Machine-learning estimates, not calculations

We ran surrogate HSE06 on Ag on Hf's site next to Ta on Hf's site in m-HfO2 (remark: shallow levels aren't counted) and found that its 0/-1 level relative to the VBM is 1.5 eV. When a complex of a Ca_Zr substitution and Ti in place of one Hf atom in Hf0.5Zr0.5O2 in hafnia's polar orthorhombic form, with Hf and Zr in alternate (001) planes is calculated with ML-predicted HSE06, the binding energy (positive if they attract) (Ca_Zr(-2) + Ti_Hf(0) → Ca_Zr–Ti_Hf(-2)) is 0.24 eV. When the nearest-neighbour pair of Sn at a site normally held by C and the In-on-C substitution in 4H-SiC in P63mc is calculated with ML-estimated HSE06, the pair binding energy (In_C(0) + Sn_C(0) → In_C–Sn_C(0)) is 0.34 eV. When F occupying one As site immediately neighbouring an extra Ni atom between lattice sites in zinc-blende AlAs is calculated with ML-HSE06, the binding energy (positive if they attract) (between neutral defects) is 0.82 eV.